hexagonal NiO in #186, V_O migration, ion charge: -2, path: the easiest / ML-r2SCAN on a learned potential's paths / migration barrier Em 1.83 eV